1. Ga4Pt3FeSr2 (P-4m2): ML-r²SCAN ε_2 at 633 nm 18.2
2. B16CoZn7Sb32 (I-42m): ML-r²SCAN+rVV10 energetic preference for ferromagnetism over the lowest-lying alternative ordering -4 meV per magnetic atom
3. RbTl(MoO4)2 (C2/m): ML-r²SCAN shifted to the HSE06 gap reciprocal dispersive power 25.7
4. Au2CuGa4MgSmCa (P-43m): ML-r²SCAN reflectance at the dip 51.2 %
5. Zn2YLaP2O2 (P4mm): ML-r²SCAN polaron mass for electrons 0.384 mₑ
6. Co4FeNbZrB4 (Fmmm): ML-r²SCAN σ_abs/V for a small spherical nanoparticle in water at λ = 700–1350 nm 3.94 μm²/μm³
7. PdVNb4 (C2/m), neutral vacancy on the Pd sublattice, μ_Pd at the Pd-rich limit: ML-r²SCAN ΔM_tot 0.01 Bohr magnetons
8. GaCdAg2Se4 (Pmn21): ML-r²SCAN+rVV10 imaginary part of the interband dielectric function at 5 eV 7.94